WSi2N4 monolayer supported on Fe(110) | ML-r2SCAN+rVV10 with HSE06 band edges (remark: this method failed a lab check) | n-type Schottky barrier height 0.93 eV
GaTe monolayer supported on PtTe2 | ML-r2SCAN+rVV10 with HSE06 band edges (remark: this method failed a lab check) | n-type Schottky barrier height 0.79 eV
WSe2 monolayer supported on Y(10-10) | ML-r2SCAN+rVV10 with HSE06 band edges (remark: this method failed a lab check) | n-type Schottky barrier height 0.84 eV
ZrSe3 monolayer supported on Pd(110) | ML-r2SCAN+rVV10 with HSE06 band edges (remark: this method failed a lab check) | n-type Schottky barrier height 0.39 eV
SnS2 monolayer supported on Sb(01-12) | ML-r2SCAN+rVV10 with HSE06 band edges (remark: this method failed a lab check) | n-type Schottky barrier height 0.23 eV
monolayer SnO on CoSi2(111) | ML-r2SCAN+rVV10 with HSE06 band edges (remark: this method failed a lab check) | n-type Schottky barrier height 1.58 eV
ZrS3 monolayer supported on TiN(110) | ML-r2SCAN+rVV10 with HSE06 band edges (remark: this method failed a lab check) | n-type Schottky barrier height 0.20 eV
GeSe monolayer supported on Mo(110) | ML-r2SCAN+rVV10 with HSE06 band edges (remark: this method failed a lab check) | n-type Schottky barrier height 0.96 eV
monolayer GeSe on Rh(110) | ML-r2SCAN+rVV10 with HSE06 band edges (remark: this method failed a lab check) | n-type Schottky barrier height 0.88 eV
MoSe2 monolayer supported on Rh(100) | ML-r2SCAN+rVV10 with HSE06 band edges (remark: this method failed a lab check) | n-type Schottky barrier height 0.90 eV
ZrS3 monolayer supported on MoSi2(110) | ML-r2SCAN+rVV10 with HSE06 band edges (remark: this method failed a lab check) | n-type Schottky barrier height 0.10 eV
Bi2Te3 monolayer supported on Ag(100) | ML-r2SCAN+rVV10 with HSE06 band edges (remark: this method failed a lab check) | n-type Schottky barrier height -0.81 eV
monolayer MoS2 on Pd(100) | ML-r2SCAN+rVV10 with HSE06 band edges (remark: this method failed a lab check) | n-type Schottky barrier height 0.94 eV
monolayer ZrNCl on NiSi2(110) | ML-r2SCAN+rVV10 with HSE06 band edges (remark: this method failed a lab check) | n-type Schottky barrier height 0.27 eV
monolayer α-In2Se3 (octahedral In down) on Td-WTe2 | ML-r2SCAN+rVV10 with HSE06 band edges (remark: this method failed a lab check) | n-type Schottky barrier height -0.20 eV
WSSe monolayer (Se side down) supported on Al(110) | ML-r2SCAN+rVV10 with HSE06 band edges (remark: this method failed a lab check) | n-type Schottky barrier height 0.69 eV